Estimates, from a fitted model

# ML-estimated second-order elastic constant C11 [GPa]; ML-estimated heat of formation [eV/at.]
LaFe4S12: 150, -0.74
Al0.15Ga0.85: 90, -0.04
La2VIr: 90, -0.36
CrGePd: 170, -0.32
Cs2Ca6MnF16: 110, -3.9
Fe0.71Cr0.29: 250, 0.05
GaAsS4: 42, -0.42
CeGa5Pt: 170, -0.63
Ce0.53Gd0.47: 44, -0.08
GaNi2Au: 220, -0.25
Fe0.5Ni3.5: 250, -0.08
CoRhSb: 230, -0.29
ferrous hydride: 230, 0.00